Estimates for ideal, clean interfaces

## YB6 (111) on hexagonal NbN (10-11)
ML-predicted r2SCAN+rVV10 results
work of interfacial separation: 2.7 J m⁻²

## HoTl (111) on TiSe2 (0001)
ML-predicted r2SCAN+rVV10 results
work of interfacial separation: 1.7 J m⁻²

## SrRuO3 (010) on Rh2P (100)
ML-predicted r2SCAN+rVV10 results
work of interfacial separation: 3.4 J m⁻²

## ScSi (001) on Cu (100)
ML-predicted r2SCAN+rVV10 results
work of interfacial separation: 2.8 J m⁻²

## MoSi2 (101) on Ti (0001)
ML-predicted r2SCAN+rVV10 results
work of interfacial separation: 4.5 J m⁻²

## Zr3Si (100) on CoSi2 (110)
ML-predicted r2SCAN+rVV10 results
work of interfacial separation: 4.3 J m⁻²

## Pbcn FeAl3Si2(001) on I-42m Cu2HgSiTe4(001)
ML-predicted r2SCAN+rVV10 results
remark: this method failed a lab check: work of separation
work of interfacial separation: 1.5 J m⁻²

## Ca2Ge (100) on LuPO4 (110)
ML-predicted r2SCAN+rVV10 results
work of interfacial separation: 0.7 J m⁻²

## Hf3Te2 (001) on VTc (111)
ML-predicted r2SCAN+rVV10 results
work of interfacial separation: 2 J m⁻²

## Tm (0001) on YF3 (111)
ML-predicted r2SCAN+rVV10 results
remark: this method failed a lab check: work of separation
work of interfacial separation: 1.4 J m⁻²

## Zr3O (10-11) on LaPt2 (100)
ML-predicted r2SCAN+rVV10 results
work of interfacial separation: 3.7 J m⁻²

## Mo-terminated SrMoO3 (001) covered by CuPd (110)
ML-predicted r2SCAN+rVV10 results
remark: this method has passed no lab check, and failed one on pairs that react
work of separation (WoS): 2 J m⁻²

## Ti2GaC (0001) on FeRh (100)
ML-predicted r2SCAN+rVV10 results
work of interfacial separation: 4.3 J m⁻²

## LiOH (001) on CuGaS2 (101)
ML-predicted r2SCAN+rVV10 results
work of interfacial separation: 0.2 J m⁻²

## Ti2AlN (0001) on Na2S (111)
ML-predicted r2SCAN+rVV10 results
remark: this method failed a lab check: work of separation
work of interfacial separation: 0.7 J m⁻²

## RhSi (100) on TaSi2 (10-11)
ML-predicted r2SCAN+rVV10 results
work of interfacial separation: 3.4 J m⁻²

## Pt (100) on KBrO3 (11-20)
ML-predicted r2SCAN+rVV10 results
remark: this method failed a lab check: work of separation
work of interfacial separation: 0.7 J m⁻²

## Tl (10-10) on Na3Sb (0001)
ML-predicted r2SCAN+rVV10 results
remark: this method failed a lab check: work of separation
work of interfacial separation: 0.5 J m⁻²

## Ti3Se4 (10-10) on Ti5Si3 (10-10)
ML-predicted r2SCAN+rVV10 results
work of interfacial separation: 2.6 J m⁻²

## PtSi (101) on KDyS2 (0001)
ML-predicted r2SCAN+rVV10 results
remark: this method failed a lab check: work of separation
work of interfacial separation: 0.4 J m⁻²

## YAlO3 (100) on cubic ZnS (110)
ML-predicted r2SCAN+rVV10 results
work of interfacial separation: 1.5 J m⁻²

## Au(001) on Ti-ended CaTiO3(010) (orthorhombic perovskite structure)
ML-predicted r2SCAN+rVV10 results
remark: this method failed a lab check: a work of adhesion's change between two substrates
work of separation (WoS): 0.9 J m⁻²

## MgAu (100) on Ni3P (110)
ML-predicted r2SCAN+rVV10 results
work of interfacial separation: 2.6 J m⁻²

## Fd-3m HfW2(111) on P6/mmm NbB2(0001)
ML-predicted r2SCAN+rVV10 results
work of interfacial separation: 7.4 J m⁻²

## Ni3S2 (10-11) on CsGeI3 (11-20)
ML-predicted r2SCAN+rVV10 results
remark: this method failed a lab check: work of separation
work of interfacial separation: 0.4 J m⁻²

## TiB2 (0001) on ZrTe2 (0001)
ML-predicted r2SCAN+rVV10 results
work of interfacial separation: 2.1 J m⁻²

## Ce(001) on ZrSiO4(100) (zircon structure)
ML-predicted r2SCAN+rVV10 results
remark: this method failed a lab check: a work of adhesion's change between two substrates
work of separation (WoS): 1.7 J m⁻²

## Zr3Te (110) on NbIr (100)
ML-predicted r2SCAN+rVV10 results
work of interfacial separation: 5.8 J m⁻²

## CaWO4 (112) covered by Cu (001)
ML-predicted r2SCAN+rVV10 results
remark: this method failed a lab check: a work of adhesion's change between two substrates
work of separation (WoS): 0.8 J m⁻²

## MnPt (001) on WN (0001)
ML-predicted r2SCAN+rVV10 results
work of interfacial separation: 5.2 J m⁻²

## ZnSnAs2 (110) on cubic SrZrO3 (110)
ML-predicted r2SCAN+rVV10 results
work of interfacial separation: 1.2 J m⁻²

## WC (10-11) on TlInTe2 (100)
ML-predicted r2SCAN+rVV10 results
remark: this method failed a lab check: work of separation
work of interfacial separation: 1.6 J m⁻²